Q: What does ML-r2SCAN+rVV10 with HSE06 band edges give for a P63/mmc Mg (0001)/Pm-3m ScF3 (110) stack (remark: this method failed a lab check)?
A: The n-SBH is 1.30 eV.

Q: What does ML-DFT-r2SCAN give for a TaPd3 contact to CdSe (0001)?
A: The interfacial energy γ is 0.79 J/m².

Q: What does an ML model of a dielectric-dependent hybrid + spin-orbit coupling give for the interface of K0.5Na0.5Ta0.5Sb0.5O3 with SrSnO3 (substrate: NaTa0.5Sb0.5O3(001)) (remark: this method failed a lab check)?
A: The valence band lineup (K0.5Na0.5Ta0.5Sb0.5O3 measured from SrSnO3) is -0.06 eV.

Task: estimate the ML-DFT-HSE06 result for C2H5CuINS (No. 159).
Answer: optical permittivity ε_opt 3.46

Q: What does ML-DFT-r2SCAN give for a neutral Y vacancy in YSn2In2 (Pmmn) (Y-rich)?
A: The formation energy is 2.45 eV.

Task: estimate the ML-DFT-r2SCAN result for a (112)-oriented surface of Sr2InV7 (No. 115).
Answer: work function Φ 3.21 eV

Task: estimate the ML-DFT-r2SCAN result for MgSc3Ni4Ir4 (No. 121).
Answer: G 70 GPa

Q: What does ML-r2SCAN+rVV10 give for non-crystalline Si0.96Bi0.04O1.98 (remark: a learned potential made the glass)?
A: The gravimetric density is 2.43 g/cm3.